Estimates for ideal, clean interfaces

AgMg(110) on Mo5Si3(101) (W5Si3 structure) | ML-predicted r2SCAN+rVV10 (remark: this method has passed no lab check, and failed one on pairs that react) | work of separation: 2.4 J/m²
cubic Pd3Sn(100)/trigonal Te(10-10) interface | ML-predicted r2SCAN+rVV10 (remark: this method failed a lab check: work of separation) | work of separation: 2.2 J/m²
Mg(0001) in contact with MnP-type NiGe(210) | ML-predicted r2SCAN+rVV10 (remark: this method has passed no lab check, and failed one on pairs that react) | work of separation: 1.9 J/m²
hexagonal Na3P(0001)/trigonal MgO2H2(0001) interface | ML-predicted r2SCAN+rVV10 | work of separation: 0.6 J/m²